Neural-network predictions:

ML-r2SCAN+rVV10 gives As-Ge-Te glass (36 at.% Ge and 21 at.% Te, balance As) (remark: a learned potential made the glass) a density (d) of 5.20 g/cm³.
ML-r2SCAN+rVV10 gives aluminum titanium oxide glass (Ti/(Al+Ti) = 0.34) (remark: a learned potential made the glass) a density (d) of 3.48 g/cm³.